At the ML-r2SCAN+rVV10 with HSE06 band edges level, 1L-SnS contacted by Ti(0001) (remark: this method failed a lab check) shows a Schottky barrier height for electrons of 1.06 eV.

At the ML-r2SCAN+rVV10 with HSE06 band edges level, 1L-PtSe₂ contacted by CoSi₂(111) (remark: this method failed a lab check) shows a Schottky barrier height for electrons of 0.89 eV.